Surrogate-model predictions

When I4/mmm In(110) on Pm-3m HoHg(111) is calculated with ML-predicted r2SCAN+rVV10, the W_sep is 2.02 J m⁻².

We ran ML-predicted r2SCAN+rVV10 on the Zr2InN(0001)/AlB2(0001) interface and found that its W_sep is 4.97 J m⁻².